ML-DFT-HSE06 predicts that K2Li2ZrSe4 (P63mc, #186) has a predicted band gap of 2.0 eV.
ML-DFT-HSE06 gives Ce3Ag3Sb4 (I-43d, #220) a predicted band gap of 0.9 eV.
ML-DFT-HSE06 gives Cs2LiPaO4 (P2/m, #10) a predicted band gap of 4.3 eV.
an ML model of an optimally tuned hybrid with spin-orbit coupling predicts that SrLa3MgAlO8 (Amm2, #38) has a predicted band gap of 4.9 eV.
ML-DFT-HSE06 predicts that TlUBr6 (Cc, #9) has a predicted band gap of 2.7 eV.
ML-DFT-HSE06 predicts that BiZn2O2(PO4) (P2/c, #13) has a predicted band gap of 4.7 eV.
ML-DFT-HSE06 predicts that Zr19C18O (R-3, #148) has a predicted band gap of 0.0 eV.
ML-DFT-HSE06 predicts that RbAgSiF6 (P312) has a predicted band gap of 5.4 eV.